Estimates, from a fitted model

# ML-estimated bandgap [eV]; ML-estimated Debye temperature Θ_D [K]; ML-estimated volume modulus [GPa]; ML-estimated mean atomic volume [Å³]
BaFeAg9S7 = 0.96 180 56 20.6
NaPrS3 = 2.35 260 39.5 23.7
Eu3WBr3O6 = 2.50 260 74 17.25
Al0.98Sb1.02Se0.15 = 1.48 280 56 28.8
Ba3Ag2Ge2S8 = 2.72 240 43.7 25.1
CdSeI = 2.26 150 23.9 30.8
KTl2AsSe4 = 1.49 130 18.3 29.5
lithium aluminum disulfide (LiAlS2) = 4.84 420 50 19.69